# A fitted model's guesses for real and hypothetical materials (not first-principles results)

[ML-HSE06+SOC] AlAs0.625P0.375/In0.4375Al0.5625As on Ge(110) (remark: this method failed a lab check): hole barrier from AlAs0.625P0.375 into In0.4375Al0.5625As = -0.6 eV